Properties predicted by machine learning (not calculations).

compound	symmetry	system	functional	remark	result
Au (111)/Ti-terminated Ti<sub>5</sub>Si<sub>3</sub> (10−11) (Mn5Si3 type) interface	-	-	ML-r2SCAN+rVV10	this method failed a lab check	work of separation 3.35 J/m2
ordered In<sub>0.875</sub>Al<sub>0.125</sub>As	F-43m	neutral V<sub>In</sub>, In-rich	ML-r2SCAN+rVV10	-	formation enthalpy 3.75 eV
P2 Si1 Sr1(001) slab	P2<sub>1</sub>2<sub>1</sub>2<sub>1</sub>	from the bulk band edges	ML-HSE	-	VBM depth below vacuum 4.94 eV
silver aluminum selenide(112) slab	P-4m2	-	ML-r2SCAN+rVV10	-	VBM depth below vacuum 5.93 eV
a-SiO<sub>2</sub>/a-HfO<sub>2</sub> (oxide layer: 75% Ac + 25% Pm)	-	-	ML-r²SCAN	a learned potential made the glass; this method failed a lab check; the HfO2 is largely crystalline	ΔVt -0.587 V
Mn4Al3Ir2W3	P-3m1	-	ML-GGA-PBEsol	-	predicted E<sub>g</sub> 0.00 eV
magnesium copper silicide (MgCu<sub>4</sub>Si<sub>2</sub>)	R-3m	-	ML-r²SCAN	-	shear modulus G 35.7 GPa
amorphous Si88V12 oxynitride with 30% N	-	-	ML-HSE	a learned potential made the glass	predicted bandgap energy with band tails included 3.28 eV
B3 Ho1 Li6 O9	P2<sub>1</sub>/c	Cu<sub>O</sub>	ML-r2SCAN with HSE06 band edges	further charges may be stable; 4f levels left out	(0/−) charge transition level above the VBM 4.40 eV
GaNbSi22O48	P1	-	ML-r2SCAN+rVV10	-	shear modulus G 34.8 GPa
PtSn on a Si (001) substrate, with Ba segregated at the interface	-	-	ML-r2SCAN with HSE06 band edges	this method failed a lab check	n-type Schottky barrier height 0.55 eV
C<sub>10</sub>H<sub>12</sub>N<sub>2</sub>O	P-1	-	ML-HSE	-	optical permittivity ε<sub>opt</sub> 2.88
Be₂Pt₂Tb	#139	-	ML-r²SCAN	-	ΔH<sub>f</sub> -0.96 eV per atom
intermetallic TiTaMnRu	P4mm	-	ML-r²SCAN	-	Drude plasma frequency 3.57 eV
hafnium manganese vanadium arsenide (Hf<sub>8</sub>MnV<sub>3</sub>As<sub>8</sub>)	P2/m	-	ML-r²SCAN	-	shear modulus G 78 GPa
Ruddlesden-Popper Ba<sub>2</sub>ZrS<sub>4</sub> (001)/tetragonal MnO<sub>2</sub> (101) stack	-	-	ML-r2SCAN+rVV10 with HSE06 band edges	-	VBM of Ba<sub>2</sub>ZrS<sub>4</sub> relative to MnO<sub>2</sub> 0.56 eV
Fe3 Ga13 Pd3 Pt2 Rh3	Pn-3m	-	ML-r²SCAN	-	Drude plasma frequency 3.60 eV
C<sub>14</sub>H<sub>15</sub>ClN<sub>2</sub>O	P-1	-	ML-r2SCAN+rVV10	-	ΔH<sub>f</sub> -0.12 eV per atom
BaSn0.25Ti0.75O3/NaNbO3 on BaTiO3(001)	-	-	an ML model of a dielectric-dependent hybrid + SOC	this method failed a lab check	CBM of NaNbO<sub>3</sub> relative to BaSn<sub>0.25</sub>Ti<sub>0.75</sub>O<sub>3</sub> -0.24 eV
Ag12 Au3 Mg6 Sb3 Sc8	Cmc2<sub>1</sub>	-	ML-r²SCAN	-	ΔH<sub>f</sub> -0.48 eV per atom
amorphous Li<sub>21.8</sub>Si<sub>20</sub>Sr<sub>3.6</sub>O<sub>54.5</sub>	-	-	an ML model of a learned potential	-	specific mass 2.80 g/cc
rubidium strontium thorium chloride (Rb<sub>4</sub>SrThCl<sub>10</sub>)	P2<sub>1</sub>/c	-	ML-HSE	-	optical permittivity ε<sub>opt</sub> 2.50
amorphous ZrO<sub>2</sub> with a Pt<sub>3</sub>W overlayer	-	-	ML-r²SCAN	a learned potential made the glass	unrelaxed work of separation 1.92 J/m2
F6 K6 Nb1 O6 Ta1 Tl2	Amm2	-	ML-r2SCAN+rVV10	-	compression modulus 54 GPa